At the ML-r²SCAN level, orthorhombic Sn5Cu7 (Cmmm) shows an absolute spin polarisation at the Fermi level of 3 %.
According to ML-r²SCAN, rhombohedral CaMg2Sb9 (R-3m) has an interband contribution to ε2 at 0.5 eV of 55.
At the ML-r²SCAN level, monoclinic SrSO3 (strontium sulfite) (P21/c) shows a longitudinal elastic wave velocity (vl) of 5.1 km/s.
According to ML-r²SCAN, hexagonal Ca3Rh(GaN)3 (P63/m) has a phonon free energy Fph(50 K) of 47 meV/atom.
At the ML-r²SCAN level, monoclinic LiIr2O4 (P2/m) shows a logarithmic volume derivative of the magnetic moment of 1.3.
According to ML-r²SCAN, tetragonal SrTi15Zn6Rh3Au2 (P4/mmm) has a solar energy absorption of an opaque layer of 41 %.
According to ML-HSE06, orthorhombic KBePO4 (potassium beryllium phosphate) (Pna21) has an estimated minimum direct energy gap of 7.2 eV.
At the ML-r²SCAN + SOC level, monoclinic Na2LiBP2 (C2/m) shows a valence-band spin-splitting strength αv of 0.000 eV Å.
At the ML-r²SCAN level, tetragonal SrAl5Cu5Rh3Au2 (I41/a) shows a longitudinal elastic wave velocity (vl) of 4.8 km/s.
According to ML-r²SCAN, monoclinic TlH3PO3F (P21/c) has an average longitudinal optical (LO) phonon energy of 34 meV.
At the ML-HSE06 + SOC level, an AlxGa1−xP (x = 0.375)/GaAs heterostructure (substrate: GaAs(001)) shows an estimated Eg(second layer) of 1.3 eV.
According to ML-r²SCAN, orthorhombic Ca3Be11 (Immm) has a CIELAB lightness L* of 80.
At the ML-r²SCAN level, tetragonal AgZnAsO4 (I-4) shows a maximum polar-mode LO frequency ωLO of 854 cm⁻¹.
At the ML-r²SCAN + SOC level, C19H16AuClN2 (Cc) shows a spin splitting of the valence band of 3.8 meV.
According to ML-HSE06, monoclinic Ca2CoSb2O8 (C2/m) has an estimated minimum direct energy gap of 3.1 eV.
According to ML-r²SCAN, rhombohedral Ba5Zn5B6W3 (R-3m) has a D(EF) of 0.47 per eV per atom.